# Learned estimates of DFT results for possibly hypothetical materials (not calculations)

[ML-r²SCAN+rVV10] amorphous Fe91Hf9 oxide (remark: a learned potential made the glass): density ρ = 5.82 g cm⁻³
[ML-r²SCAN+rVV10] yttrium fluoride (010)/antimony(0001) interface (remark: this method failed a lab check): separation work = 0.21 J/m2